Predictions of a model fitted to DFT for real and hypothetical materials (not calculations):

According to ML-HSE06, the strontium zinc zirconium oxide Sr15ZnZr16O48 (#121) has a predicted E_g^SOC of 4.96 eV. At the ML-r2SCAN+U and HSE06 level, Ca3Cr2HgTe2O12 (#14) shows a highest polar LO phonon frequency of 788 cm⁻¹.